# Surrogate-model predictions for real and hypothetical materials (not simulated directly)

[ML-HSE06 + spin-orbit coupling] junction between Hg0.125Cd0.875Te and In0.125Al0.875As0.125P0.0625Sb0.8125, pseudomorphic on MgSe0.3125Te0.6875(001): estimated first layer's gap = 0.95 eV
[ML-HSE06 + spin-orbit coupling] In0.25Ga0.75As0.75Sb0.25/In0.8125Al0.1875As on GaSb(001): estimated first layer's gap = 0.212 eV
[ML-HSE06 + spin-orbit coupling] junction between In0.125Ga0.875As and GaAs0.875Sb0.125, pseudomorphic on AlAs0.75P0.25(001): estimated first layer's gap = 1.11 eV
[ML-HSE06 + spin-orbit coupling] junction between In0.6875Ga0.3125As0.75P0.25 and AlSb, pseudomorphic on InP(001): estimated first layer's gap = 0.70 eV
[ML-HSE06 + spin-orbit coupling] junction between Al0.125Ga0.875As and GaAs0.875P0.125, pseudomorphic on GaAs(001): estimated first layer's gap = 1.44 eV
[ML-HSE06 + spin-orbit coupling] junction between In0.5625Al0.0625Ga0.375As and Al0.1875Ga0.8125As0.625P0.375, pseudomorphic on InP(001): estimated first layer's gap = 0.68 eV
[ML-HSE06 + spin-orbit coupling] junction between In0.5625Al0.4375P and In0.625Al0.375As, pseudomorphic on AlAs(001): estimated first layer's gap = 2.22 eV
[ML-HSE06 + spin-orbit coupling] junction between ZnS0.4375Se0.5625 and GaAs0.8125P0.1875, pseudomorphic on GaAs(001): estimated first layer's gap = 2.49 eV
[ML-HSE06 + spin-orbit coupling] InP/In0.125Ga0.875As0.1875Sb0.8125 on GaSb(001): estimated first layer's gap = 0.90 eV
[ML-HSE06 + spin-orbit coupling] Zn0.5625Cd0.4375Se/In0.6875Al0.125Ga0.1875As on InP(001): estimated first layer's gap = 1.77 eV
[ML-HSE06 + spin-orbit coupling] junction between Al0.125Ga0.875As0.8125P0.1875 and CdS, pseudomorphic on GaAs(001): estimated first layer's gap = 1.62 eV
[ML-HSE06 + spin-orbit coupling] junction between Al0.375Ga0.625P and In0.1875Al0.4375Ga0.375P, pseudomorphic on GaP(110): estimated first layer's gap = 2.21 eV
[ML-HSE06 + spin-orbit coupling] junction between In0.625Ga0.375As0.6875P0.3125 and GaAs0.4375Sb0.5625, pseudomorphic on InAs0.5P0.5(110): estimated first layer's gap = 0.56 eV
[ML-HSE06 + spin-orbit coupling] junction between GaAs0.75P0.25 and Al0.9375Ga0.0625As, pseudomorphic on GaAs(110): estimated first layer's gap = 1.46 eV
[ML-HSE06 + spin-orbit coupling] In0.5625Ga0.4375As/In0.375Al0.625As on GaSb(001): estimated first layer's gap = 0.261 eV
[ML-HSE06 + spin-orbit coupling] junction between GaSb and GaAs0.0625Sb0.9375, pseudomorphic on GaSb(001): estimated first layer's gap = 0.59 eV
[ML-HSE06 + spin-orbit coupling] GaAs0.3125P0.6875/Al0.8125Ga0.1875As0.375P0.625 on GaP(001): estimated first layer's gap = 1.93 eV
[ML-HSE06 + spin-orbit coupling] junction between In0.5Al0.5As0.6875Sb0.3125 and In0.125Al0.75Ga0.125As0.1875Sb0.8125, pseudomorphic on GaSb(110): estimated first layer's gap = 0.84 eV
[ML-HSE06 + spin-orbit coupling] junction between In0.5Ga0.5P0.875Sb0.125 and Zn0.125Cd0.875S0.25Se0.75, pseudomorphic on Zn0.25Mg0.75Se(110): estimated first layer's gap = 1.05 eV
[ML-HSE06 + spin-orbit coupling] junction between Hg0.25Cd0.5Mg0.25S0.5Se0.375Te0.125 and GaSb, pseudomorphic on GaSb(001): estimated first layer's gap = 1.36 eV
[ML-HSE06 + spin-orbit coupling] In0.375Al0.625As/Al0.0625Ga0.9375As0.3125Sb0.6875 on In0.3125Al0.6875As(110): estimated first layer's gap = 1.77 eV
[ML-HSE06 + spin-orbit coupling] junction between AlP and ZnSe0.9375Te0.0625, pseudomorphic on GaAs(001): estimated first layer's gap = 1.90 eV
[ML-HSE06 + spin-orbit coupling] Zn0.9375Cd0.0625S/Al0.375Ga0.625As on AlAs0.5P0.5(001): estimated first layer's gap = 2.87 eV
[ML-HSE06 + spin-orbit coupling] In0.25Al0.75P/Al0.3125Ga0.6875As on GaAs(001): estimated first layer's gap = 2.05 eV
[ML-HSE06 + spin-orbit coupling] InAs0.1875P0.8125/Al0.375Ga0.625As0.5625Sb0.4375 on GaAs(110): estimated first layer's gap = 1.09 eV
[ML-HSE06 + spin-orbit coupling] junction between GaAs and In0.125Al0.875As, pseudomorphic on Al0.5625Ga0.4375P(001): estimated first layer's gap = 1.44 eV
[ML-HSE06 + spin-orbit coupling] junction between AlAs0.3125Sb0.6875 and In0.0625Ga0.9375Sb, pseudomorphic on InP(001): estimated first layer's gap = 1.33 eV
[ML-HSE06 + spin-orbit coupling] junction between GaAs0.375Sb0.625 and In0.375Al0.625As, pseudomorphic on InAs(001): estimated first layer's gap = 0.346 eV
[ML-HSE06 + spin-orbit coupling] GaP0.375Sb0.625/In0.25Al0.75As0.9375P0.0625 on GaAs(001): estimated first layer's gap = 0.94 eV
[ML-HSE06 + spin-orbit coupling] junction between Si0.625Ge0.375 and Si0.46875Ge0.53125, pseudomorphic on Si0.75Ge0.25(001): estimated first layer's gap = 0.97 eV
[ML-HSE06 + spin-orbit coupling] junction between In0.75Ga0.25As0.0625P0.9375 and GaSb, pseudomorphic on InP(001): estimated first layer's gap = 1.29 eV
[ML-HSE06 + spin-orbit coupling] junction between Al0.1875Ga0.8125As0.0625P0.9375 and AlP, pseudomorphic on GaAs(001): estimated first layer's gap = 1.67 eV